1. SiTeSe [P-1, triclinic]: ML-r2SCAN meta-GGA (remark: without LO-TO splitting) maximum zone-center phonon frequency (no LO-TO splitting) 470 cm^-1
2. Pb$_{4}$HgSeS$_{4}$ [I4/m, tetragonal]: ML-r2SCAN+rVV10 (remark: without LO-TO splitting) maximum zone-center phonon frequency (no LO-TO splitting) 221 cm^-1
3. RhPS [P213]: ML-r2SCAN meta-GGA (remark: without LO-TO splitting) maximum zone-center phonon frequency (no LO-TO splitting) 468 cm^-1
4. manganese tetraboride (MnB$_{4}$) [Im-3m, cubic]: ML-r2SCAN meta-GGA (remark: without LO-TO splitting) maximum zone-center phonon frequency (no LO-TO splitting) 1022 cm^-1
5. Cu6SnGe5O15 [P2/m]: ML-r2SCAN+U (remark: without LO-TO splitting) maximum zone-center phonon frequency (no LO-TO splitting) 835 cm^-1
6. Tb$_{5}$ZnTe$_{4}$ [C2/m, monoclinic]: ML-r2SCAN+rVV10 (remark: without LO-TO splitting) maximum zone-center phonon frequency (no LO-TO splitting) 184 cm^-1
7. Cs$_{3}$Lu$_{3}$Mg$_{3}$SeS$_{8}$ [Cmc2$_{1}$, orthorhombic]: ML-r2SCAN+rVV10 (remark: without LO-TO splitting) maximum zone-center phonon frequency (no LO-TO splitting) 393 cm^-1
8. BaAg$_{2}$InGe [Imm2, orthorhombic]: ML-r2SCAN meta-GGA (remark: without LO-TO splitting) maximum zone-center phonon frequency (no LO-TO splitting) 183 cm^-1
9. BaCu(PO$_{4}$)$_{2}$ [P-3, trigonal]: ML-r2SCAN+U (remark: without LO-TO splitting) maximum zone-center phonon frequency (no LO-TO splitting) 1099 cm^-1
10. AcCrSeO6 [P-31c]: ML-r2SCAN meta-GGA (remark: without LO-TO splitting) maximum zone-center phonon frequency (no LO-TO splitting) 723 cm^-1
11. CeTiPo$_{2}$As [P-3m1, trigonal]: ML-r2SCAN+rVV10 (remark: without LO-TO splitting) maximum zone-center phonon frequency (no LO-TO splitting) 238 cm^-1
12. SrZnSi [P6$_{3}$/mmc, hexagonal]: ML-r2SCAN meta-GGA (remark: without LO-TO splitting) maximum zone-center phonon frequency (no LO-TO splitting) 281 cm^-1
13. FrRb$_{2}$As$_{6}$H$_{7}$ [P2$_{1}$/m, monoclinic]: ML-r2SCAN meta-GGA (remark: without LO-TO splitting) maximum zone-center phonon frequency (no LO-TO splitting) 2235 cm^-1
14. Cs$_{4}$SrPbF$_{8}$ [I4/mmm, tetragonal]: ML-r2SCAN meta-GGA (remark: without LO-TO splitting) maximum zone-center phonon frequency (no LO-TO splitting) 357 cm^-1
15. mercury gallium telluride (HgGa$_{2}$Te$_{4}$) [I-42m, tetragonal]: ML-r2SCAN meta-GGA (remark: without LO-TO splitting) maximum zone-center phonon frequency (no LO-TO splitting) 208 cm^-1
16. B$_{3}$AsO$_{6}$ [C2, monoclinic]: ML-r2SCAN meta-GGA (remark: without LO-TO splitting) maximum zone-center phonon frequency (no LO-TO splitting) 1509 cm^-1
17. Li$_{3}$Mo$_{4}$O$_{8}$ [P2, monoclinic]: ML-r2SCAN+U (remark: without LO-TO splitting) maximum zone-center phonon frequency (no LO-TO splitting) 663 cm^-1
18. LaLuZn2O5 [Pnma]: ML-r2SCAN meta-GGA (remark: without LO-TO splitting) maximum zone-center phonon frequency (no LO-TO splitting) 614 cm^-1
19. AgAuIn$_{2}$S$_{4}$ [I-42m, tetragonal]: ML-r2SCAN meta-GGA (remark: without LO-TO splitting) maximum zone-center phonon frequency (no LO-TO splitting) 324 cm^-1
20. TiCoB$_{3}$ [P-3m1, trigonal]: ML-r2SCAN meta-GGA (remark: without LO-TO splitting) maximum zone-center phonon frequency (no LO-TO splitting) 872 cm^-1
21. niobium monoxide (NbO) [Pm-3m, cubic]: ML-r2SCAN meta-GGA (remark: without LO-TO splitting) maximum zone-center phonon frequency (no LO-TO splitting) 479 cm^-1
22. GaAsTe [P3m1, trigonal]: ML-r2SCAN meta-GGA (remark: without LO-TO splitting) maximum zone-center phonon frequency (no LO-TO splitting) 262 cm^-1
23. Rb3NbTeS3 [P21]: ML-r2SCAN+rVV10 (remark: without LO-TO splitting) maximum zone-center phonon frequency (no LO-TO splitting) 436 cm^-1
24. RbLuW2O8 [P2/c]: ML-r2SCAN meta-GGA (remark: without LO-TO splitting) maximum zone-center phonon frequency (no LO-TO splitting) 951 cm^-1